Rough figures, taken from calculations and perturbed at random

[approximate HSE06] GaSb [F-43m], diffusion of interstitial S, zinc-blende, charge state 0 (remark: The final single points moved r2SCAN's barrier by -0.23 eV, so it depends on the k-points, or on which electronic state a run finds): E_mig for 3D diffusion = 1.26 eV
[approximate HSE06] SiC [P63mc], vacancy-mediated O diffusion on the C sublattice, 4H, charge state +2: migration energy for two-dimensional diffusion in the (0 0 1) plane = 4.19 eV
[approximate HSE06] Y3Al5O12 [Ia-3d], diffusion of interstitial In, garnet, charge state +1: E_mig for 3D diffusion = 0.78 eV
[approximate r2SCAN] AlAs [F-43m], diffusion of interstitial P, zinc-blende, charge state +1: E_mig for 3D diffusion = 1.15 eV
[approximate HSE06] SnO2 [P42/mnm], vacancy-mediated F diffusion on the O sublattice, rutile, charge state +3 (remark: The guest and the vacancy have formal charges of one sign, so they may repel, and be kept together only by the definition): E_mig for 3D diffusion = 2.38 eV
[approximate r2SCAN] InGaZnO4 [P2/m], diffusion of interstitial vanadium, ordered crystalline, charge state +2, unpaired electrons: 3 (remark: In r2SCAN a form with the displaced host atom further from the guest, or the host further rearranged, lies up to 0.3 eV below the lowest compact form; At the lowest form or the saddle a carrier is only weakly bound, and spreads over much of the supercell): migration energy barrier along the [0 1 0] direction = 0.99 eV
[approximate r2SCAN] GeO2 [P42/mnm], diffusion of interstitial Li, rutile, charge state +1: migration energy barrier along the [0 0 1] direction = 0.16 eV
[approximate HSE06] ordered Si0.5Ge0.5 [F-43m], diffusion of interstitial Be, ordered zinc-blende, charge state +2: E_mig for 3D diffusion = 0.24 eV
[approximate r2SCAN] CdTe [F-43m], diffusion of interstitial Si, zinc-blende, charge state +2: E_mig for 3D diffusion = 1.18 eV
[approximate r2SCAN] BN [P63/mmc], diffusion of interstitial F, hexagonal, charge state -1: migration energy for two-dimensional diffusion in the (0 0 1) plane = 0.34 eV
[approximate r2SCAN] HfSiO4 [I41/amd], diffusion of interstitial B, zircon-type, charge state +3: migration energy barrier along the [0 0 1] direction = 0.71 eV
[approximate r2SCAN] Al2O3 [R-3c], Si migration by the interstitial mechanism, corundum, charge +4 (remark: r2SCAN's barrier changed by +0.51 eV from the smaller supercell to the larger, so it may not be converged in the cell's size): E_mig for 3D diffusion = 2.78 eV
[approximate HSE06] Si [Fd-3m], vacancy-mediated B diffusion on the Si sublattice, diamond-cubic, charge state -1, unpaired electrons: 2: E_mig for 3D diffusion = 2.1 eV
[approximate r2SCAN] NiSi [Pnma], vacancy-mediated Ti diffusion on the Ni sublattice, orthorhombic (remark: The lowest form has the vacancy as far from the guest as the definition allows, so they may repel, and be kept together only by the definition): migration energy barrier along the [0 1 0] direction = 2.43 eV
[approximate HSE06] MoS2 [P63/mmc], Li migration by the interstitial mechanism, bulk 2H, charge +1: migration energy for two-dimensional diffusion in the (0 0 1) plane = 0.45 eV
[approximate r2SCAN] LaAlO3 [R-3c], diffusion of interstitial Pt, rhombohedral, charge state 0: E_mig for 3D diffusion = 1.49 eV